Neural-network predictions for possibly hypothetical materials:

Calculations on Fe2Ir3Ni31Th4Zn2 (No. 35) with ML-DFT-r2SCAN yield a daylight through a 10 nm film of 17.8 %.
Calculations on Ca2InZn7 (No. 115) with ML-DFT-r2SCAN yield a daylight through a 10 nm film of 33.0 %.
Calculations on SScSe (No. 11) with ML-DFT-r2SCAN yield a daylight through a 10 nm film of 60.9 %.
With ML-DFT-r2SCAN, we obtain for Co5Pt2Sn5 (No. 12) a daylight through a 10 nm film of 25.6 %.
Calculations on MgSc4 (No. 87) with ML-DFT-r2SCAN yield a daylight through a 10 nm film of 33.6 %.
With ML-DFT-r2SCAN, we obtain for Ir2Nb3Rh (No. 123) a daylight through a 10 nm film of 12.3 %.
With ML-r2SCAN+rVV10, we obtain for HfSb2Sr (No. 160) a daylight through a 10 nm film of 49.2 %.
With ML-DFT-r2SCAN, we obtain for AlAu3Ba2In4 (No. 115) a daylight through a 10 nm film of 30.3 %.
Calculations on Ba9SrCa2Cu12 (P4/mmm) with ML-DFT-r2SCAN yield a daylight through a 10 nm film of 37.1 %.
Calculations on Hf4Ru3Rh (Pmmm) with ML-DFT-r2SCAN yield a daylight through a 10 nm film of 27.1 %.
With ML-r2SCAN+rVV10, we obtain for AlBiCa (No. 63) a daylight through a 10 nm film of 24.3 %.
Calculations on ScPd4B4 (P42/nmc) with ML-DFT-r2SCAN yield a daylight through a 10 nm film of 24.9 %.